# Machine-learning estimates for known or invented materials (not simulated directly)

crystal	symmetry	case	functional	remark	result
InxAl1−xN (x = 0.1875)/InxAl1−xN (x = 0.25) heterojunction (substrate: GaN(10−10))	-	-	ML-HSE06 + SOC	this method failed a lab check	CBM of In0.25Al0.75N relative to In0.1875Al0.8125N -0.22 eV
Ca2Er2S5	R3	Ca migration by the interstitial mechanism, charge: 2, path: the easiest	ML-HSE06 on a learned potential's paths	-	diffusion barrier 1.14 eV
Ni2InRuO6 (02-21) surface	R3	from the bulk band edges	ML-r2SCAN	-	valence band maximum below the vacuum level 6.06 eV
Li3Cu3AgF13	Cmmm	at 300 K	ML-r2SCAN	-	κ_L (isotopically pure) 2.25 W m-1 K-1